A fitted model's guesses for possibly hypothetical materials (not simulated directly)

Q: What does ML-r2SCAN+U+rVV10 shifted to the HSE06 gap give for RbNaTcCl6 (space group C2)?
A: The refractive index at long wavelengths is 1.7.